* In2Se3 (C2/m), interstitial Cu: an ML model of the study of a defect (r²SCAN+rVV10, against HSE06's band edges) (remark: further charges may be stable) defect's formation energy in mid-gap, under the growth that favours it -0.2 eV
* monoclinic Ru2S3Se (P2_1), Se-site As: an ML model of the study of a defect (r²SCAN, against HSE06's band edges) (remark: further charges may be stable) defect's formation energy in mid-gap, under the growth that favours it 0.8 eV
* monoclinic Ac2Ge2O7 (P2_1/m), Ge-site As, optimal growth conditions for forming the defect: ML-r²SCAN with HSE06 band edges (remark: further charges may be stable) formation energy with Fermi level in mid gap 0.2 eV
* orthorhombic CuGaLa2Se5 (Cmc2_1), La-site Mg, optimal growth conditions for forming the defect: ML-r²SCAN+rVV10 with HSE06 band edges (remark: further charges may be stable) formation energy with Fermi level in mid gap 1.2 eV